Approximate values from a learned model for known or invented materials (not first-principles results):

ML-HSE06 with spin–orbit coupling run on ZnS0.5Te0.5/In0.5Al0.1875Ga0.3125P on GaAs(001) (remark: this method failed a lab check) finished: conduction band offset E_c(In0.5Al0.1875Ga0.3125P) − E_c(ZnS0.5Te0.5) = -0.19 eV
ML-HSE06 with spin–orbit coupling run on GaSb0.4375As0.5625–Ga0.3125Al0.6875Sb heterointerface (substrate: InAs(001)) (remark: this method failed a lab check) finished: conduction band offset E_c(Al0.6875Ga0.3125Sb) − E_c(GaAs0.5625Sb0.4375) = 0.91 eV
ML-HSE06 with spin–orbit coupling run on GaSb0.6875As0.3125–Mg0.8125Hg0.1875Se heterointerface (substrate: GaAs(001)) (remark: this method failed a lab check) finished: conduction band offset E_c(Hg0.1875Mg0.8125Se) − E_c(GaAs0.3125Sb0.6875) = -0.28 eV
ML-HSE06 with spin–orbit coupling run on AlAs0.3125P0.6875/In0.4375Ga0.5625P on Si0.25Ge0.75(001) (remark: this method failed a lab check) finished: conduction band offset E_c(In0.4375Ga0.5625P) − E_c(AlAs0.3125P0.6875) = 0.42 eV